Surrogate-model predictions

Mg4Nb2O9(0001) (P-3c1) covered by CrO2(101) (P42/mnm) was studied in surrogate r2SCAN+rVV10 (remark: this method failed a lab check: work of separation), where its work of separation equals 1.2 J/m².
Within surrogate r2SCAN+rVV10, the interface between Ag(001) and CoSi(110) (FeSi type) (remark: this method has passed no lab check, and failed one on pairs that react) is found to have a work of separation of 2.1 J/m².